Properties predicted by machine learning (not calculations).

compound & method & remark & n-SBH [eV] \\
\hline
ML platinum disulfide in contact with Pt3Sn(111) & ML-r²SCAN+rVV10 with HSE06 band edges & this method failed a lab check & 1.05 \\
monolayer arsenene on Ru(11-20) & ML-r²SCAN+rVV10 with HSE06 band edges & this method failed a lab check & 1.05 \\
ML tungsten diselenide in contact with cobalt disilicide (110) & ML-r²SCAN+rVV10 with HSE06 band edges & this method failed a lab check & 0.86 \\
monolayer α-In2Se3 (octahedral In down) on 1T-TaSe2 & ML-r²SCAN+rVV10 with HSE06 band edges & this method failed a lab check & -0.13 \\
ML α-In2Se3 (octahedral indium down) in contact with zinc(10-10) & ML-r²SCAN+rVV10 with HSE06 band edges & this method failed a lab check & -0.49 \\
ML zirconium diselenide in contact with vanadium ditelluride & ML-r²SCAN+rVV10 with HSE06 band edges & this method failed a lab check & 0.24 \\
ML bismuth oxybromide in contact with titanium ditelluride & ML-r²SCAN+rVV10 with HSE06 band edges & this method failed a lab check & 0.13 \\
ML WSi2N4 in contact with arsenic(01-12) & ML-r²SCAN+rVV10 with HSE06 band edges & this method failed a lab check & 1.42 \\
monolayer PdSe2 on PtTe & ML-r²SCAN+rVV10 with HSE06 band edges & this method failed a lab check & 1.10 \\
monolayer BiOI on TaN(110) & ML-r²SCAN+rVV10 with HSE06 band edges & this method failed a lab check & -0.67 \\
monolayer MoSi2N4 on Os(10-10) & ML-r²SCAN+rVV10 with HSE06 band edges & this method failed a lab check & 0.49 \\
ML tin selenide in contact with tantalum carbide (100) & ML-r²SCAN+rVV10 with HSE06 band edges & this method failed a lab check & 0.36 \\
ML bismuth telluride in contact with niobium diselenide & ML-r²SCAN+rVV10 with HSE06 band edges & this method failed a lab check & 0.37 \\
monolayer Sb2Te3 on Mg(0001) & ML-r²SCAN+rVV10 with HSE06 band edges & this method failed a lab check & -0.42 \\
monolayer arsenene on Ir(111) & ML-r²SCAN+rVV10 with HSE06 band edges & this method failed a lab check & 0.90 \\
ML gallium selenide in contact with gallium(010) & ML-r²SCAN+rVV10 with HSE06 band edges & this method failed a lab check & 1.03 \\